formula  space group  case  functional  remark  result
non-crystalline Sn<sub>0.51</sub>Ga<sub>0.34</sub>Ge<sub>0.15</sub>O<sub>x</sub>  -  -  ML-DFT (r2SCAN)  a learned potential made the glass  ε<sub>s</sub> 12.9
(01-18)-oriented Ba<sub>2</sub>Mg(BO<sub>3</sub>)<sub>2</sub> surface  R-3m, No. 166  from the bulk band edges  ML-DFT (r2SCAN)  -  IP 4.84 eV
La3Zn3SbAs2O3  Pbcn  -  ML-DFT (r2SCAN)  without LO-TO splitting  highest-frequency Γ mode without LO–TO splitting 444 cm⁻¹
TiZr<sub>2</sub>O<sub>6</sub>  C2/c, No. 15  -  ML-r2SCAN+U  -  shear modulus 72 GPa
gold(III) phosphate  C2/c, No. 15  -  ML-DFT (r2SCAN)  -  static k value 5.70
ZrNi/6H-SiC(0001)  -  -  ML-DFT (r2SCAN)  -  interfacial energy 1.27 J m⁻²
(11-22)-oriented SrPd<sub>5</sub> surface  P6/mmm, No. 191  -  ML-r2SCAN+rVV10  -  workfunction 4.20 eV
MoNb<sub>2</sub>AlO<sub>2</sub>  P6<sub>3</sub>/mmc, No. 194  -  ML-DFT (r2SCAN)  -  estimated bandgap energy 0.00 eV
barium carbonate  P4mm, No. 99  Ba vacancy hopping, ion charge: 2, path: the easiest  ML-r2SCAN on a learned potential's paths  -  migration barrier 1.37 eV
MoSb on amorphous ZrO2  -  -  ML-DFT (r2SCAN)  a learned potential made the glass  rigid work of separation 0.37 J m⁻²
non-crystalline Si<sub>0.47</sub>Sn<sub>0.32</sub>Ga<sub>0.21</sub>O<sub>x</sub>  -  -  ML-DFT (r2SCAN)  a learned potential made the glass  ε<sub>s</sub> 7.8
Zn<sub>0.5</sub>Cd<sub>0.5</sub>Se/AlAs heterojunction on a (001) InP substrate  -  -  ML-HSE06 + spin-orbit coupling  this method failed a lab check  valence band offset of Zn<sub>0.5</sub>Cd<sub>0.5</sub>Se with respect to AlAs -0.54 eV
ScZr2Ru3  P-3m1  -  ML-DFT (r2SCAN)  -  shear modulus 89 GPa
(011)-oriented Sc<sub>6</sub>Ti<sub>20</sub>WC<sub>26</sub> surface  Imm2, No. 44  -  ML-DFT (r2SCAN)  -  surface energy γ 2.05 J m⁻²
β-In<sub>0.5</sub>Ga<sub>1.5</sub>O<sub>3</sub>/β-Ga<sub>2</sub>O<sub>3</sub> heterojunction on a (−201) β-Al<sub>0.75</sub>In<sub>0.5</sub>Ga<sub>0.75</sub>O<sub>3</sub> substrate  -  -  an ML model of a dielectric-dependent hybrid + spin-orbit coupling  this method failed a lab check  conduction band offset of β-Ga<sub>2</sub>O<sub>3</sub> with respect to β-In<sub>0.5</sub>Ga<sub>1.5</sub>O<sub>3</sub> 0.02 eV
Rb<sub>3</sub>SbO<sub>3</sub>  I-43m, No. 217  V<sub>O</sub>  ML-hybrid DFT (HSE06)  further charges may be stable  (0/+) defect level above the top of the valence band 1.65 eV